1. B11H11CdN3O8 in P-1, no. 2: ML-r2SCAN+rVV10 Debye temp. 385 K
2. La2H2IBr3 in P3m1: ML-r2SCAN+rVV10 predicted band gap in the presence of spin-orbit coupling 3.47 eV